Estimates for ideal, clean interfaces

Calculations on I4/mmm Gd2BiO2(001) on P63/mmc Mg(0001) with ML-predicted r²SCAN+rVV10 yield a work per unit area to separate the interface into two free surfaces of 1.67 J m-2. Calculations on P42/mnm IrO2(100) on Im-3m Mo(111) with ML-predicted r²SCAN+rVV10 yield a work per unit area to separate the interface into two free surfaces of 4.15 J m-2. Calculations on MgB2(10-11) covered by PdGe(011) with ML-predicted r²SCAN+rVV10 yield a work per unit area to separate the interface into two free surfaces of 2 J m-2. Calculations on HgCdTe2(100) [zincblende (110)] covered by LiBr(100) with ML-predicted r²SCAN+rVV10 yield a work per unit area to separate the interface into two free surfaces of 0.19 J m-2. With ML-predicted r²SCAN+rVV10, we obtain for KMgF3(100) covered by Co3O4(100) a work per unit area to separate the interface into two free surfaces of 1.33 J m-2. Calculations on RbNdS2(10-11) covered by ZrGe2(010) with ML-predicted r²SCAN+rVV10 (remark: this method failed a lab check: work of separation) yield a work per unit area to separate the interface into two free surfaces of 0.66 J m-2. With ML-predicted r²SCAN+rVV10, we obtain for a Re(0001) coating on thortveitite-structured Y2Si2O7(110) (remark: this method failed a lab check: a work of adhesion's change between two substrates) a reversible work per unit area to separate the interface into two free surfaces of 1.22 J m-2. Calculations on an Ir(001) coating on M′-fergusonite-structured YTaO4(−111) with ML-predicted r²SCAN+rVV10 (remark: this method failed a lab check: a work of adhesion's change between two substrates) yield a reversible work per unit area to separate the interface into two free surfaces of 1.38 J m-2. With ML-predicted r²SCAN+rVV10, we obtain for a Cu3Au(111) coating on fluorite-structured ThO2(110) (remark: this method failed a lab check: a work of adhesion's change between two substrates) a reversible work per unit area to separate the interface into two free surfaces of 1.03 J m-2. Calculations on Bi2GeTe4(0001) covered by Si(111) with ML-predicted r²SCAN+rVV10 yield a work per unit area to separate the interface into two free surfaces of 0.92 J m-2. With ML-predicted r²SCAN+rVV10, we obtain for P-6m2 MoC(10-10) on F-43m GaN(100) (remark: this method failed a lab check: work of separation) a work per unit area to separate the interface into two free surfaces of 4.26 J m-2. Calculations on Pnma Pt2Ge3(001) on Pmc21 InGaN2(010) [wurtzite (10-10)] with ML-predicted r²SCAN+rVV10 (remark: this method failed a lab check: work of separation) yield a work per unit area to separate the interface into two free surfaces of 2.78 J m-2. With ML-predicted r²SCAN+rVV10, we obtain for LiPb(11-20) covered by TiN(100) a work per unit area to separate the interface into two free surfaces of 0.94 J m-2. Calculations on TiW(100) [bcc (100)] covered by Ta3B2(100) with ML-predicted r²SCAN+rVV10 yield a work per unit area to separate the interface into two free surfaces of 5.64 J m-2. With ML-predicted r²SCAN+rVV10, we obtain for NiAl(110) covered by Ta2B(211) a work per unit area to separate the interface into two free surfaces of 4.18 J m-2. With ML-predicted r²SCAN+rVV10, we obtain for PdSe2(001) covered by ErAs(100) (remark: this method failed a lab check: work of separation) a work per unit area to separate the interface into two free surfaces of 0.87 J m-2. With ML-predicted r²SCAN+rVV10, we obtain for R-3m B6O(0001) on Ibam SiS2(100) a work per unit area to separate the interface into two free surfaces of 0.99 J m-2. Calculations on Cr2AlC(0001) covered by NbPd3(112) with ML-predicted r²SCAN+rVV10 yield a work per unit area to separate the interface into two free surfaces of 5 J m-2. Calculations on ScRh3(111) covered by ZrAl3(001) with ML-predicted r²SCAN+rVV10 yield a work per unit area to separate the interface into two free surfaces of 4.3 J m-2. With ML-predicted r²SCAN+rVV10, we obtain for Im-3m Mo(110) on P213 CoSi(110) a work per unit area to separate the interface into two free surfaces of 4.5 J m-2. Calculations on AgMg(110) on Li2SiO3(100) (lithium metasilicate structure) with ML-predicted r²SCAN+rVV10 (remark: this method failed a lab check: a work of adhesion's change between two substrates) yield a reversible work per unit area to separate the interface into two free surfaces of 0.45 J m-2. Calculations on Fm-3m VH2(110) on Pm-3m Ca3BiN(110) with ML-predicted r²SCAN+rVV10 (remark: this method failed a lab check: work of separation) yield a work per unit area to separate the interface into two free surfaces of 1.73 J m-2. With ML-predicted r²SCAN+rVV10, we obtain for NiSb(0001) covered by FeNi3(111) a work per unit area to separate the interface into two free surfaces of 3.51 J m-2. Calculations on Cu(100) covered by PrCd(110) with ML-predicted r²SCAN+rVV10 yield a work per unit area to separate the interface into two free surfaces of 2.57 J m-2. Calculations on LaMg(100) covered by LaMg2(110) with ML-predicted r²SCAN+rVV10 yield a work per unit area to separate the interface into two free surfaces of 1.55 J m-2. With ML-predicted r²SCAN+rVV10, we obtain for InSb(100) covered by TaC(100) (remark: this method failed a lab check: work of separation) a work per unit area to separate the interface into two free surfaces of 1.08 J m-2. With ML-predicted r²SCAN+rVV10, we obtain for TiAl(101) on WO3(−101) (monoclinic tungsten trioxide structure) (remark: this method failed a lab check: a work of adhesion's change between two substrates) a reversible work per unit area to separate the interface into two free surfaces of 1.81 J m-2. With ML-predicted r²SCAN+rVV10, we obtain for Ru(10-10) covered by CoSn2(101) a work per unit area to separate the interface into two free surfaces of 3.28 J m-2. With ML-predicted r²SCAN+rVV10, we obtain for PaIr3(110) covered by In(101) a work per unit area to separate the interface into two free surfaces of 3.65 J m-2. Calculations on Ni3P(110) covered by AuZn(111) with ML-predicted r²SCAN+rVV10 yield a work per unit area to separate the interface into two free surfaces of 2.44 J m-2. Calculations on P63/mmc YCuO2(10-10) on P2/c ZnWO4(010) with ML-predicted r²SCAN+rVV10 yield a work per unit area to separate the interface into two free surfaces of 0.82 J m-2. Calculations on Fm-3m BaF2(110) on P42/nmc HgI2(001) with ML-predicted r²SCAN+rVV10 yield a work per unit area to separate the interface into two free surfaces of 0.19 J m-2.